These calculated values have been blurred a little, so none is exact

Crystal, Space group, System, Theory, Remark, Result
hexagonal GaN, -, (Be_Ga + Li_Ga) complex, approximate HSE06, -, "Eb (Be_Ga⁻ + Li_Ga⁻ ⇌ (Be_Ga–Li_Ga)²⁻, positive = bound) 0.24 eV"
HfZrO4, Pc, "La on Zr's site next to Si on Hf's site, an ordered alloy", approximate HSE06, the host may rearrange around La_Zr–Si_Hf(+1), "Eb (La_Zr⁰ + Si_Hf⁺ ⇌ (La_Zr–Si_Hf)⁺, positive = bound) 0.84 eV"
monoclinic O2Zr, P21/c, (Cl_O + Sr_Zr) complex, approximate HSE06, the host may rearrange around Sr_Zr(0), "Eb (neutral pair from neutral constituents, positive = bound) 3.85 eV"
baddeleyite-type HfO2, -, (Sc_Hf + Y_Hf) complex, approximate HSE06, the host may rearrange around Sc_Hf–Y_Hf(+2); the host may rearrange around Sc_Hf(+1); the host may rearrange around Y_Hf(+1), "Eb (Fermi level at the host's own trapped hole's level, positive = bound) 1.13 eV"